Machine-learning estimates, not calculations

Formula, Theory, Remark, Result
Re(0001)/Cu6Sn5(110) stack, ML-r²SCAN+rVV10, -, work per unit area to separate the interface into two free surfaces 3 J/m^2
I41md NbAs(101) on Fm-3m AcH2(111), ML-r²SCAN+rVV10, -, work per unit area to separate the interface into two free surfaces 2.1 J/m^2
hexagonal Co(0001)/Co2B(211) stack, ML-r²SCAN+rVV10, -, work per unit area to separate the interface into two free surfaces 4.6 J/m^2
F-43m ZnTe(111)A on P63mc CdS(0001)A, ML-r²SCAN+rVV10, -, work per unit area to separate the interface into two free surfaces 1.3 J/m^2
CoSn2(101)/SrP(10-10) stack, ML-r²SCAN+rVV10, this method failed a lab check: work of separation, work per unit area to separate the interface into two free surfaces 1.3 J/m^2
MnGa(001)/Na3OCl(100) stack, ML-r²SCAN+rVV10, this method failed a lab check: work of separation, work per unit area to separate the interface into two free surfaces 1.7 J/m^2
Pnma BaBr2(100) on Pnma Ca2Ge(011), ML-r²SCAN+rVV10, -, work per unit area to separate the interface into two free surfaces 0.5 J/m^2
TiN(001) on LaScO3(010) (orthorhombic perovskite structure), ML-r²SCAN+rVV10, this method failed a lab check: a work of adhesion's change between two substrates, reversible work per unit area to separate the interface into two free surfaces 1.6 J/m^2
HfIr3(111)/SrCaGe(001) stack, ML-r²SCAN+rVV10, this method failed a lab check: work of separation, work per unit area to separate the interface into two free surfaces 2.4 J/m^2
Sn(100)/Co2AlSi2(11-20) stack, ML-r²SCAN+rVV10, -, work per unit area to separate the interface into two free surfaces 1.7 J/m^2
Ta2Se(001)/TaNi2(112) stack, ML-r²SCAN+rVV10, -, work per unit area to separate the interface into two free surfaces 1.5 J/m^2
Mo5Ge3(101)/tetragonal MoO2(100) stack, ML-r²SCAN+rVV10, -, work per unit area to separate the interface into two free surfaces 2.4 J/m^2
Mo2N(001)/hexagonal MoS2(0001) stack, ML-r²SCAN+rVV10, this method failed a lab check: work of separation, work per unit area to separate the interface into two free surfaces 1.2 J/m^2
Pt2Si(100)/AgBr(100) stack, ML-r²SCAN+rVV10, this method failed a lab check: work of separation, work per unit area to separate the interface into two free surfaces 1.2 J/m^2
I41/amd Sn(100) on I41/amd BaCu2O2(100), ML-r²SCAN+rVV10, this method failed a lab check: work of separation, work per unit area to separate the interface into two free surfaces 0.9 J/m^2
Pm-3m ScRh3(100) on I-42d ZnGeAs2(100), ML-r²SCAN+rVV10, this method failed a lab check: work of separation, work per unit area to separate the interface into two free surfaces 3.2 J/m^2